Output of a DFT surrogate for real and hypothetical materials (not calculations).

SbO5As (Fddd)
functional: ML-r²SCAN shifted to the HSE06 gap
direct optical absorption onset E_onset at 1 μm⁻¹: 4.20 eV

CsSc(CO3)2 (R-3)
functional: ML-r²SCAN shifted to the HSE06 gap
direct optical absorption onset E_onset at 1 μm⁻¹: 6.12 eV

CsDyC2O6 (P-1)
functional: ML-r²SCAN shifted to the HSE06 gap
direct optical absorption onset E_onset at 1 μm⁻¹: 6.90 eV

CaSnTe2 (R-3m)
functional: ML-r²SCAN+rVV10 shifted to the HSE06 gap
direct optical absorption onset E_onset at 1 μm⁻¹: 1.84 eV

Ba4Pd4O11 (barium palladium oxide) (Pm)
functional: ML-r²SCAN shifted to the HSE06 gap
direct optical absorption onset E_onset at 1 μm⁻¹: 2.11 eV

Tl2CoCrS4 (thallium cobalt chromium sulfide) (C2/m)
functional: ML-r²SCAN shifted to the HSE06 gap
direct optical absorption onset E_onset at 1 μm⁻¹: 1.54 eV

NiCo4O8 (nickel cobalt oxide) (C2/m)
functional: ML-r²SCAN+U shifted to the HSE06 gap
direct optical absorption onset E_onset at 1 μm⁻¹: 2.27 eV

MgYAlMoO6 (Pc)
functional: ML-r²SCAN+U shifted to the HSE06 gap
direct optical absorption onset E_onset at 1 μm⁻¹: 1.99 eV